Estimated by a model fitted to DFT

## HfO2 [Pca21], interstitial N next to interstitial Na
estimated hybrid DFT (HSE06) results
binding energy Eb (positive means attraction) for (N_i–Na_i)[2+] formed from N_i[+] + Na_i[+]: 0.05 eV

## 3C-carborundum, Ge–F defect pair (Ge_Si–F_Si)
surrogate hybrid DFT (HSE06) results
binding energy Eb (positive means attraction) for (F_Si–Ge_Si)[+] formed from F_Si[+] + Ge_Si[0]: 0.24 eV

## monoclinic zirconium(IV) oxide, Na–N defect pair (Na_i–N_i)
ML-predicted hybrid DFT (HSE06) results
binding energy Eb (positive means attraction) for (N_i–Na_i)[0] formed from N_i[−] + Na_i[+]: 0.59 eV

## diamond cubic Si [Fd-3m], Ag on Si's site next to Pt on Si's site
surrogate hybrid DFT (HSE06) results
remark: shallow levels aren't counted
(0/+) charge transition level above the VBM: 0.3 eV

## theta-aluminum(III) oxide, Ta–N defect pair (Ta_Al–N_O)
ML-predicted hybrid DFT (HSE06) results
binding energy Eb (positive means attraction) for Fermi level at the valence band maximum: -2.11 eV

## α-quartz germanium(IV) oxide, Cr_i migration, q = 0
estimated DFT (r2SCAN) results
migration barrier: 0.99 eV